Estimated by a model fitted to DFT

{"compound": "IrO2(101) on a Ru(10-10) substrate", "method": "ML-predicted r2SCAN+rVV10", "work of separation [J/m²]": 4.21}
{"compound": "ZrSi(010) on a NiSb(10-11) substrate", "method": "ML-predicted r2SCAN+rVV10", "work of separation [J/m²]": 2.68}
{"compound": "YGe3(010) on a Cr3C2(100) substrate", "method": "ML-predicted r2SCAN+rVV10", "work of separation [J/m²]": 3.83}
{"compound": "Y5Si3(10-10) on a ScSi(001) substrate", "method": "ML-predicted r2SCAN+rVV10", "work of separation [J/m²]": 2.02}
{"compound": "Sr(10-10) on a Nb5Se4(110) substrate", "method": "ML-predicted r2SCAN+rVV10", "work of separation [J/m²]": 1.48}
{"compound": "Fm-3m PtIn2(110) on P63/mmc Ru2B3(10-11)", "method": "ML-predicted r2SCAN+rVV10", "work of separation [J/m²]": 2.82}
{"compound": "Be(0001) on a LaMg3(100) substrate", "method": "ML-predicted r2SCAN+rVV10", "work of separation [J/m²]": 2.26}
{"compound": "HfH2(101) on a ScPt(111) substrate", "method": "ML-predicted r2SCAN+rVV10", "work of separation [J/m²]": 2.25}
{"compound": "Cr3C(011) on a Ni3B(011) substrate", "method": "ML-predicted r2SCAN+rVV10", "work of separation [J/m²]": 6.31}
{"compound": "ThRh3(100) on a PbS(100) substrate", "method": "ML-predicted r2SCAN+rVV10", "remark": "this method failed a lab check: work of separation", "work of separation [J/m²]": 3.13}
{"compound": "BaHBr(001) on an Y2Ti2O7(100) substrate", "method": "ML-predicted r2SCAN+rVV10", "work of separation [J/m²]": 0.52}
{"compound": "NbRh3(100) on a CdTe(110) substrate", "method": "ML-predicted r2SCAN+rVV10", "remark": "this method failed a lab check: work of separation", "work of separation [J/m²]": 2.15}
{"compound": "Fm-3m SnF3(111) on Pnma SrCO3(001)", "method": "ML-predicted r2SCAN+rVV10", "work of separation [J/m²]": 0.88}
{"compound": "SrN6(001) on a CrN(100) substrate", "method": "ML-predicted r2SCAN+rVV10", "work of separation [J/m²]": 0.83}
{"compound": "V2AlC(0001) on a Cu3Al(001) substrate", "method": "ML-predicted r2SCAN+rVV10", "work of separation [J/m²]": 4.26}
{"compound": "C2/m NbAs2(001) on I4/mcm Mo5Si3(100)", "method": "ML-predicted r2SCAN+rVV10", "work of separation [J/m²]": 3.86}
{"compound": "PtGe2(110) on a ZnAl2O4(110) substrate", "method": "ML-predicted r2SCAN+rVV10", "remark": "this method failed a lab check: work of separation", "work of separation [J/m²]": 1.14}
{"compound": "YSi(111) on a Pt(110) substrate", "method": "ML-predicted r2SCAN+rVV10", "work of separation [J/m²]": 4.42}
{"compound": "LiPd(10-10) on a hexagonal Co(10-11) substrate", "method": "ML-predicted r2SCAN+rVV10", "work of separation [J/m²]": 3.33}
{"compound": "film of Ca(001) on TiAl-terminated Ti3AlN(001)", "method": "ML-predicted r2SCAN+rVV10", "remark": "this method has passed no lab check, and failed one on pairs that react", "work of separation [J/m²]": 1.48}
{"compound": "Ce(001) on Ti-ended Ti2SnC(0001) (211 MAX structure)", "method": "ML-predicted r2SCAN+rVV10", "remark": "this method has passed no lab check, and failed one on pairs that react", "work of separation [J/m²]": 2.84}
{"compound": "CoSb3(110) on a ScAuSn(110) substrate", "method": "ML-predicted r2SCAN+rVV10", "work of separation [J/m²]": 2.2}
{"compound": "Y2C(0001) on a MgSiN2(100) substrate", "method": "ML-predicted r2SCAN+rVV10", "remark": "this method failed a lab check: work of separation", "work of separation [J/m²]": 2.38}
{"compound": "MgS(100) on an YNbO4(010) substrate", "method": "ML-predicted r2SCAN+rVV10", "work of separation [J/m²]": 1.25}